Machine-learning estimates, not calculations

- monoclinic ZrO2 [P21/c], B on Zr's site next to La on Zr's site: surrogate HSE06 hybrid DFT binding energy (positive if they attract) (B_Zr(+2) + La_Zr(0) → B_Zr–La_Zr(+2)) 1.54 eV
- zinc-blende indium(III) phosphide [F-43m], complex formed by a H interstitial and La substituting for In: ML-predicted HSE06 hybrid DFT binding energy (positive if they attract) (Fermi level at the conduction band's bottom) 0.25 eV
- alpha-aluminium oxide [R-3c], complex formed by an Al vacancy and Li substituting for Al: ML-estimated HSE06 hybrid DFT binding energy (positive if they attract) (between neutral defects) 1.45 eV
- HfO2 [Pca21], As on Hf's site next to Ta on Hf's site: surrogate HSE06 hybrid DFT binding energy (positive if they attract) (As_Hf(-2) + Ta_Hf(0) → As_Hf–Ta_Hf(-2)) 0.73 eV
- h-boron nitride, complex formed by a Cu interstitial and La substituting for B: estimated HSE06 hybrid DFT binding energy (positive if they attract) (between neutral defects) 1.63 eV
- ordered Hf0.5Zr0.5O2 [Pc], complex formed by Sr substituting for Hf and Al substituting for Zr, long-range-ordered alloy: ML-predicted HSE06 hybrid DFT binding energy (positive if they attract) (between neutral defects) 1.35 eV
- rutile germanium oxide [P4_2/mnm], complex formed by Se substituting for O and Se substituting for O: ML-estimated HSE06 hybrid DFT binding energy (positive if they attract) (Se_O(+1) + Se_O(+1) → Se_O–Se_O(+2)) 1.27 eV
- beta-trisilicon tetranitride, complex formed by Te substituting for N and Ge substituting for Si: surrogate HSE06 hybrid DFT binding energy (positive if they attract) (Ge_Si(0) + Te_N(+1) → Ge_Si–Te_N(+1)) 0.15 eV
- wurtzite GaN [P63mc], Sb on Ga's site next to Sc on Ga's site: estimated HSE06 hybrid DFT binding energy (positive if they attract) (between neutral defects) 0.04 eV
- rhombohedral perovskite lanthanum aluminum oxide, complex formed by S substituting for O and C substituting for O: estimated HSE06 hybrid DFT binding energy (positive if they attract) (C_O(+2) + S_O(0) → C_O–S_O(+2)) 1.46 eV
- CuAu-I ordered InGaAs2 [P-4m2], Br on As's site next to Te on As's site, an ordered alloy: ML-HSE06 hybrid DFT binding energy (positive if they attract) (Fermi level at the valence band's top) -0.56 eV
- 2H-tungsten(IV) selenide, complex formed by Cu substituting for W and Cd substituting for W: surrogate HSE06 hybrid DFT binding energy (positive if they attract) (between neutral defects) 0.86 eV